Machine-learning estimates, not calculations

- α-Ga (001) on bcc Na (110): ML-estimated r2SCAN+rVV10 work per unit area to separate the interface into two free surfaces 1.18 J m-2
- P4/nmm CuMnAs(100) on P42/nmc ZrO2(101): ML-estimated r2SCAN+rVV10 (remark: this method failed a lab check: work of separation) work per unit area to separate the interface into two free surfaces 1.57 J m-2
- orthorhombic PtGe (001) on orthorhombic NiGe (101): ML-estimated r2SCAN+rVV10 work per unit area to separate the interface into two free surfaces 2.2 J m-2
- fcc Cu (110) on rhombohedral Fe₂O₃ (0001): ML-estimated r2SCAN+rVV10 (remark: this method failed a lab check: work of separation) work per unit area to separate the interface into two free surfaces 2.15 J m-2
- monoclinic Pt₃Si (111̄) on cubic NaF (100): ML-estimated r2SCAN+rVV10 (remark: this method failed a lab check: work of separation) work per unit area to separate the interface into two free surfaces 0.46 J m-2
- trigonal PtSe₂ (0001) on scheelite CaWO₄ (101): ML-estimated r2SCAN+rVV10 (remark: this method failed a lab check: work of separation) work per unit area to separate the interface into two free surfaces 0.35 J m-2
- cubic FeNi₃ (100) on tetragonal Fe₂B (001): ML-estimated r2SCAN+rVV10 work per unit area to separate the interface into two free surfaces 5.66 J m-2
- α-Al (111) on cubic YMg (100): ML-estimated r2SCAN+rVV10 work per unit area to separate the interface into two free surfaces 2.41 J m-2
- cubic Cu₃Au (111) on orthorhombic Ba₅Sb₄ (201): ML-estimated r2SCAN+rVV10 (remark: this method failed a lab check: work of separation) work per unit area to separate the interface into two free surfaces 1.5 J m-2
- cubic Cu₃Au (100) on hexagonal BaAg₅ (112̄1): ML-estimated r2SCAN+rVV10 work per unit area to separate the interface into two free surfaces 2.34 J m-2
- cubic VH₂ (111) on cubic SrO (100): ML-estimated r2SCAN+rVV10 (remark: this method failed a lab check: work of separation) work per unit area to separate the interface into two free surfaces 0.67 J m-2
- tetragonal Zr₅Te₄ (100) on rhombohedral LaAlO₃ (101̄4): ML-estimated r2SCAN+rVV10 (remark: this method failed a lab check: work of separation) work per unit area to separate the interface into two free surfaces 0.74 J m-2